Estimates for ideal, clean interfaces

When AuZn(110) [Pm-3m] on FeNi3(110) [Pm-3m] is calculated with ML-estimated r²SCAN+rVV10, the work of separation W_sep is 3.32 J/m².

We ran ML-estimated r²SCAN+rVV10 on C(0001) [P6_3/mmc] on TaSi2(0001) [P6_422] and found that its work of separation W_sep is 0.45 J/m².

When Cu(110) [Fm-3m] on MgPd(100) [Pm-3m] is calculated with ML-estimated r²SCAN+rVV10, the work of separation W_sep is 3.03 J/m².

We ran ML-estimated r²SCAN+rVV10 on HfSe2(0001) [P-3m1] on BP(100) [F-43m] and found that its work of separation W_sep is 0.2 J/m².

When the TiSi(210)/Ru(0001) interface is calculated with ML-estimated r²SCAN+rVV10 (remark: this method has passed no lab check, and failed one on pairs that react), the work of separation W_sep is 4.62 J/m².

We ran ML-estimated r²SCAN+rVV10 on R-3m KYS2(0001) on I-42d AgInS2(110) and found that its work of separation W_sep is 0.3 J/m².

We ran ML-estimated r²SCAN+rVV10 on LaCuO2(01-12) [R-3m] on ZnGa2Te4(100) [I-4] and found that its work of separation W_sep is 0.33 J/m².

When Cd(0001) on LaPO4(001) (monazite structure) is calculated with ML-estimated r²SCAN+rVV10 (remark: this method failed a lab check: a work of adhesion's change between two substrates), the work of separation W_sep is 0.43 J/m².

When TiTe2(0001) [P-3m1] on Sb2Te(0001) [P-3m1] is calculated with ML-estimated r²SCAN+rVV10, the work of separation W_sep is 0.28 J/m².

When CaPdF6(01-12) [R-3] on Ag2O3(010) [Fdd2] is calculated with ML-estimated r²SCAN+rVV10, the work of separation W_sep is 0.82 J/m².

When ScSe(100) [Fm-3m] on ScGe2(021) [Cmcm] is calculated with ML-estimated r²SCAN+rVV10, the work of separation W_sep is 1.34 J/m².

We ran ML-estimated r²SCAN+rVV10 on Al(111) [Fm-3m] on Zn2SnO4(100) [Imma] [spinel (110)] (remark: this method failed a lab check: work of separation) and found that its work of separation W_sep is 1.85 J/m².